Estimated by a model fitted to DFT

surrogate r²SCAN predicts that diffusion of C-site Ni via C vacancies in rocksalt CTa (No. 225) has a migration barrier of 3.92 eV.

ML-r²SCAN gives interstitial As (As_{i}) diffusion in orthorhombic F3Y (No. 62) (-1 charge state) a migration barrier of 0.6 eV.

surrogate HSE06 gives diffusion of Al-site Lu via Al vacancies in corundum Al2O3 (No. 167) (-3 charge state) a migration barrier of 2.52 eV.

ML-predicted r²SCAN gives interstitial I (I_{i}) diffusion in 4H-CSi (No. 186) (+1 charge state) a migration barrier of 1.74 eV.

surrogate r²SCAN predicts that interstitial Fe (Fe_{i}) diffusion in rutile O2Ti (No. 136) (+2 charge state) has a migration barrier of 1.1 eV.

ML-HSE06 gives interstitial Sr (Sr_{i}) diffusion in rhombohedral LiO3Ta (No. 161) (+2 charge state) a migration barrier of 2.12 eV.

ML-estimated r²SCAN gives interstitial Ni (Ni_{i}) diffusion in monoclinic O2Zr (No. 14) (+3 charge state) a migration barrier of 3.34 eV.

ML-r²SCAN gives Lu migration by the interstitial mechanism in HfO2 (Pca21) (polar orthorhombic, charge +3) a migration barrier of 2.47 eV.

ML-predicted r²SCAN predicts that interstitial Cr (Cr_{i}) diffusion in OZn (neutral) has a migration barrier of 0.93 eV.

ML-r²SCAN predicts that interstitial Fe (Fe_{i}) diffusion in bulk 2H-Se2W (No. 194) (+2 charge state) has a migration barrier of 0.99 eV.

ML-predicted r²SCAN gives diffusion of Ga-site Ba via Ga vacancies in GaP (-4 charge state) a migration barrier of 2.5 eV.

ML-estimated r²SCAN gives interstitial Fe (Fe_{i}) diffusion in rutile O2Sn (No. 136) (+2 charge state) a migration barrier of 0.64 eV.

ML-estimated r²SCAN predicts that interstitial Te (Te_{i}) diffusion in α-quartz GeO2 (No. 152) (neutral) has a migration barrier of 0.79 eV.

ML-HSE06 predicts that interstitial Mn (Mn_{i}) diffusion in TeZn (+2 charge state) has a migration barrier of 0.52 eV.

ML-estimated r²SCAN gives diffusion of Ge-site Cr via Ge vacancies in Ge (+2 charge state) a migration barrier of 1.28 eV.

ML-r²SCAN gives interstitial S (S_{i}) diffusion in SeZn (-2 charge state) a migration barrier of 1.06 eV.

ML-r²SCAN gives Al migration by the interstitial mechanism in ZnS (F-43m) (zinc-blende, charge +3) a migration barrier of 1.63 eV.

ML-r²SCAN predicts that interstitial S (S_{i}) diffusion in α-quartz O2Si (No. 154) (+2 charge state) has a migration barrier of 0.76 eV.

estimated HSE06 gives diffusion of O-site C via O vacancies in garnet Al5O12Y3 (No. 230) (-2 charge state) a migration barrier of 3.53 eV.